Estimated by a model fitted to DFT

formula & case & method & remark & result \\
\hline
hexagonal La2O3 & N occupying one O site directly beside a single Mo atom replacing La & ML-estimated HSE06 & shallow levels aren't counted & energy of the +2/+1 transition above the valence band top 2.51 eV \\
α-quartz SiO2 & V_O vacancy next to a H_i interstitial & ML-estimated HSE06 & - & binding energy for all-neutral constituents 1.08 eV \\